Approximate values from a learned model for known or invented materials:

When PbAl2O4 [P-42m] is calculated with ML-r²SCAN, the max. longitudinal piezo coefficient d is 8.7 pC/N.
When Na3Ti14Fe21Ge14As [R3] is calculated with ML-r²SCAN, the max. longitudinal piezo coefficient d is 3.2 pC/N.
When ZnAl4P4S [R3m] is calculated with ML-r²SCAN+rVV10 and r²SCAN, the max. longitudinal piezo coefficient d is 0.4 pC/N.
When ordered Mg0.5Cd0.25Zn0.25Te [Cm] is calculated with ML-r²SCAN+rVV10 and r²SCAN, the max. longitudinal piezo coefficient d is 3.1 pC/N.
When Hg3In2Se5S [R3] is calculated with ML-r²SCAN+rVV10 and r²SCAN, the max. longitudinal piezo coefficient d is 10.5 pC/N.
When the scandium bismuth sulfide Sc4Bi2S [I4mm] is calculated with ML-r²SCAN+rVV10 and r²SCAN, the max. longitudinal piezo coefficient d is 8.8 pC/N.
When RaSr3Sb2O [I4mm] is calculated with ML-r²SCAN+rVV10 and r²SCAN, the max. longitudinal piezo coefficient d is 20.4 pC/N.
We ran ML-r²SCAN+rVV10 and r²SCAN on the barium lanthanum aluminum selenide Ba2LaAlSe5 [Cmc2_1] and found that its max. longitudinal piezo coefficient d is 4.7 pC/N.
We ran ML-r²SCAN on AgSiSeS [I2_12_12_1] and found that its max. longitudinal piezo coefficient d is 5.6 pC/N.
When MgCd3Te4 [P-43m] is calculated with ML-r²SCAN+rVV10 and r²SCAN, the max. longitudinal piezo coefficient d is 3.0 pC/N.
We ran ML-PBEsol+U on PdCoTeO6 [P42nm] and found that its max. longitudinal piezo coefficient d is 0.9 pC/N.
We ran ML-r²SCAN+rVV10 and r²SCAN on GeS2 [I-42d] and found that its max. longitudinal piezo coefficient d is 2.1 pC/N.
When Mn3HfO8 [P63mc] is calculated with ML-r²SCAN+U and HSE06, the max. longitudinal piezo coefficient d is 1.9 pC/N.
We ran ML-r²SCAN on the radium vanadium sulfide RaVS3 [Cmc2_1] and found that its max. longitudinal piezo coefficient d is 10.3 pC/N.
When ZnInSiSe4 [I-4] is calculated with ML-r²SCAN+rVV10 and r²SCAN, the max. longitudinal piezo coefficient d is 6.1 pC/N.
When Sr3Al3Ga3Te4Se6S2 [P1] is calculated with ML-r²SCAN+rVV10 and r²SCAN, the max. longitudinal piezo coefficient d is 6.2 pC/N.
We ran ML-r²SCAN on Ta3O7F [Cm] and found that its max. longitudinal piezo coefficient d is 3.4 pC/N.
We ran ML-r²SCAN+rVV10 and r²SCAN on Sb2O2(SeO4) [P21212] and found that its max. longitudinal piezo coefficient d is 3.9 pC/N.
When BiSeO4 [Pnc2] is calculated with ML-r²SCAN+U and HSE06, the max. longitudinal piezo coefficient d is 42.1 pC/N.
When K5Sc2Al3As6P4S25 [P1] is calculated with ML-r²SCAN+rVV10 and r²SCAN, the max. longitudinal piezo coefficient d is 8.2 pC/N.
When Ra4V2PNF12 [Cc] is calculated with ML-r²SCAN+U and HSE06, the max. longitudinal piezo coefficient d is 7.4 pC/N.
When the cesium indium oxide CsInO2 [I-42d] is calculated with ML-r²SCAN, the max. longitudinal piezo coefficient d is 11.7 pC/N.
We ran ML-PBEsol+U on MgNiP2O7 [C2] and found that its max. longitudinal piezo coefficient d is 4.0 pC/N.
When Bi2Te2Se [R3m] is calculated with ML-r²SCAN+rVV10 and r²SCAN, the max. longitudinal piezo coefficient d is 16.6 pC/N.
When the nickel molybdenum oxide Ni3MoO6 [P-4m2] is calculated with ML-r²SCAN, the max. longitudinal piezo coefficient d is 2.5 pC/N.
When Mg3Zn2Te5 [I-4m2] is calculated with ML-r²SCAN+rVV10 and r²SCAN, the max. longitudinal piezo coefficient d is 2.0 pC/N.
We ran ML-r²SCAN on Ra3SiO5 [P63mc] and found that its max. longitudinal piezo coefficient d is 12.4 pC/N.
We ran ML-r²SCAN and HSE06 on the yttrium mercury aluminum sulfide Y3HgAlS7 [P6_3] and found that its max. longitudinal piezo coefficient d is 12.6 pC/N.
When the copper bismuth chromium selenide CuBiCr4Se8 [F-43m] is calculated with ML-r²SCAN+U and HSE06, the max. longitudinal piezo coefficient d is 2.1 pC/N.
We ran ML-r²SCAN and HSE06 on BaNa2TeSe [P3_1] and found that its max. longitudinal piezo coefficient d is 4.0 pC/N.
When BaMoSeO6 [C2] is calculated with ML-r²SCAN and HSE06, the max. longitudinal piezo coefficient d is 12.7 pC/N.
When BaSrTeSe [R3m] is calculated with ML-r²SCAN+rVV10 and r²SCAN, the max. longitudinal piezo coefficient d is 1.1 pC/N.